Within ML-r²SCAN+rVV10, AgCo3GaSr5 [No. 63] is found to have a cohesive energy per atom of 3.08 eV per atom.